About these data: all values are estimated by a machine-learned model of the named method and are neither calculated nor measured. Some random noise has been added.

For a single Ge atom replacing Si located at the Si(001)/Tl boundary (remark: an idealized interface), surrogate r2SCAN gives the bulk-to-interface segregation energy as about 0.05 eV.
We consider a vacancy on the O sublattice in the first coordination shell of the Sc-on-Ti substitution in SrTiO3 (I4/mcm), for which the surrogate HSE06 pair dissociation energy (energy needed to split the neutral pair into isolated neutral defects) is 2.79 eV.
Checked the surrogate r2SCAN interface segregation energy (lowest-energy interface site minus semiconductor bulk site) for the La/Ge(110) interface with a single Sc interstitial (remark: an idealized interface) and got -2.7 eV.
For the binding energy (separated minus paired, all defects neutral) of substitutional Au on the Zn site adjacent to a single O vacancy in ZnO, surrogate HSE06 yields about 2.9 eV.
In this work, the pairing energy (isolated neutral defects minus neutral pair, positive if bound) for an extra Ni atom between lattice sites and Se occupying one O site in adjacent positions in the BeO lattice at the surrogate HSE06 level is about 1.0 eV.
The defect-pair binding energy (all species neutral, positive for attraction) obtained with surrogate HSE06 for Si containing Pt at an interstitial site and a substitutional Ba atom as nearest neighbours is about 2.67 eV.
In surrogate HSE06, the interstitial detachment energy (cost of moving the added interstitial far from the cluster, all species neutral) associated with the Ru_i defect attached to the N2V cluster in silicon is about 2.6 eV.
The surrogate HSE06 functional places the neutral-pair binding energy for the nearest-neighbour configuration of the Re-on-W substitution and one Mn atom in place of a host W atom in WSe2 (P63/mmc) at 0.8 eV.
We consider F at an interstitial site at an interface site in the amorphous Al0.7Ca0.3O1.35/SiGe3(001) stack (remark: an idealized interface; a learned potential made the glass), for which the surrogate r2SCAN best-site segregation energy (interface minus semiconductor interior) is about -2.15 eV.
Going by surrogate HSE06, the neutral-pair binding energy (positive when the pair is more stable than its separate neutral parts) for the Cl-on-Ge substitution in the first coordination shell of Ni on the Ge sublattice in germanium should be about 1.26 eV.
Within surrogate r2SCAN+rVV10, the work of separation for bixbyite-type Y2O3(110) covered first with P at 12.6 atoms per nm² and then with TiN(001) (remark: this method failed a lab check: a work of adhesion's change between two substrates) comes to 0.6 J/m².
Q: What is the surrogate HSE06 neutral-pair binding energy (positive when the pair is more stable than its separate neutral parts) for zinc-blende BAs with an extra Ta atom between lattice sites sitting right next to Ag at an interstitial site? A: about 1.08 eV.
In surrogate HSE06, the pair stabilization energy (energy saved by combining two neutral defects into a neutral complex) associated with one Br atom in place of a host Ge atom and Ca at a site normally held by Ge side by side in SiGe, ordered as zinc blende (the real alloy is random) is 2.18 eV.
Our surrogate HSE06 estimate of the incremental binding energy (separate cluster and interstitial minus the combined complex, all neutral) for the ZnV complex in germanium with one Zr atom in an interstitial position attached is 3.21 eV.
